Machine-learning estimates, not calculations

estimated r2SCAN+rVV10 run on hexagonal Ti2AlC(0001) on top of hexagonal NbB2(10-11) finished: work of separation W_sep = 4.5 J m⁻²
estimated r2SCAN+rVV10 run on body-centered cubic Na(100) on top of tetragonal Ta2B(001) finished: work of separation W_sep = 1.2 J m⁻²
estimated r2SCAN+rVV10 run on W(110)/rhombohedral oxyfluoride-type YOF(0001) (remark: this method failed a lab check: a work of adhesion's change between two substrates) finished: work of separation W_sep = 0.6 J m⁻²
estimated r2SCAN+rVV10 run on cubic SrTl(100) on top of wurtzite CuI(10-10) (remark: this method failed a lab check: work of separation) finished: work of separation W_sep = 1.2 J m⁻²